Throughout this document, values are a machine-learned model's estimates of what the named functional would produce, not calculations or measurements. Some random noise has been added.

In estimated HSE06, the complex binding energy (sum of the two neutral formation energies minus that of the neutral pair) associated with silicon containing a single Mo atom replacing Si and the Cr-on-Si substitution as nearest neighbours is 1.9 eV.
For a vacancy whose nearest neighbours include three Al and one S in germanium, the full dissociation energy (cost of separating the cluster into a vacancy and individual dopants, all neutral) at the estimated HSE06 level of theory is 3.55 eV.
The estimated HSE06 pair dissociation energy (energy needed to split the neutral pair into isolated neutral defects) for one Bi atom in place of a host Si atom with Na at an interstitial site as its nearest neighbour in silicon is 0.1 eV.
For a system consisting of the nearest-neighbour configuration of Ga on the Ge sublattice and one Ga atom in place of a host Ge atom in SiGe (F-43m) (remark: all defects neutral), the estimated HSE06 defect-pair binding energy is about 0.84 eV.
The estimated HSE06 defect-pair binding energy for SiGe, ordered as zinc blende (the real alloy is random) with the Mn-on-Ge substitution sitting right next to Ru substituting for Si (remark: all defects neutral) is about 1.6 eV.
As for a dopant-vacancy complex of composition S3BV in silicon, the total association energy (energy released when the vacancy and all dopants come together, all species neutral) with estimated HSE06 comes out at 9.1 eV.
For a single Ag interstitial next to Nb on the Si sublattice in Si, the estimated HSE06 binding energy (drop in energy from two distant neutral defects to one neutral pair) is 2.50 eV.
Density functional theory with estimated HSE06 puts the neutral-state binding energy for a complex of one H atom in an interstitial position and substitutional Bi at nearest-neighbour separation in germanium at 0.07 eV.
